Approximate values from a learned model for real and hypothetical materials (not simulated directly):

We ran ML-DFT-r2SCAN on ScIn2TaO6 (space group No. 149) and found that its mean lattice thermal conductivity with one isotope of each element at 300 K by the Boltzmann equation in r2SCAN is 5.6 W/(m K).
We ran ML-PBEsol with spin–orbit coupling on BaMg2SnBi2 (space group No. 221) and found that its resistivity at 300 K is 47 μΩ cm.
When Ba4HfSn3O12 (space group R3m) is calculated with ML-DFT-r2SCAN, the electronic permittivity is 4.14.
We ran ML-DFT-r2SCAN on RaSmZnAsSe2 (space group No. 63) and found that its electronic permittivity by r2SCAN is 7.44.
We ran ML-r2SCAN+rVV10 with HSE06 band edges on the Bi (01-12)/1L GaSe junction (remark: this method failed a lab check) and found that its electron barrier is 0.80 eV.
We ran ML-r2SCAN+rVV10 with HSE06 band edges on hexagonal CuScO2 (11-22) on a monoclinic PaOBr3 (001) substrate and found that its valence offset (film less substrate) is 1.56 eV.
We ran an ML model of a learned potential on melt-quenched amorphous Si–Al–La–O (19.2 at.% Si, 12.3 at.% Al, 4.7 at.% La and 63.8 at.% O) and found that its density is 2.98 g/cm³.
We ran an ML model of a dielectric-dependent hybrid with spin–orbit coupling on the interface of Ba0.5Ca0.5HfO3 with BaSn0.5Ti0.5O3, pseudomorphic on Ca0.5Pb0.5HfO3(001) (remark: this method failed a lab check) and found that its electron barrier from the first layer into the second is -0.94 eV.